* W$_{2}$PdSnN$_{2}$O$_{12}$ (P$\bar{1}$): ML-r²SCAN+U phonon free energy at 298 K 55 meV per atom
* GaMn$_{2}$CuS$_{4}$ (I$\bar{4}$2m): ML-r²SCAN maximum longitudinal piezoelectric strain coefficient 2 pC/N
* K10Zn2Cd3Br9Cl6F5 (C2/c): ML-r²SCAN+rVV10 estimated minimum direct band gap 3.8 eV
* MoYS$_{4}$ (P4$_{2}$/mcm): ML-r²SCAN+U largest local spin moment inside an integration sphere 0.6 μB